| compound | symmetry | system | theory | remark | result |
|---|---|---|---|---|---|
| Hf4PdCu | P4/mmm | - | ML-r2SCAN+rVV10 | - | bare plasma frequency ωpl 3.79 eV |
| MoSeS | P63mc | O on S's site | ML-r2SCAN+rVV10 with HSE06 band edges | further charges may be stable | (+1/0) charge transition level above the VBM 0.01 eV |